Surrogate-model predictions

α-Ti3SiC2(0001) covered by orthorhombic BaAg2(011) was studied in ML-estimated r2SCAN+rVV10, where its interface separation energy equals 2.1 J/m².

fcc Au(100) covered by cubic BaMoO3(100) was studied in ML-estimated r2SCAN+rVV10, where its interface separation energy equals 1.6 J/m².

hexagonal Y5Ge3(10-10) covered by monoclinic CuAl(11-2) was studied in ML-estimated r2SCAN+rVV10, where its interface separation energy equals 2.84 J/m².

Within ML-estimated r2SCAN+rVV10, tetragonal Zr2Si(001) covered by tetragonal Ti5Si4(001) is found to have an interface separation energy of 3.92 J/m².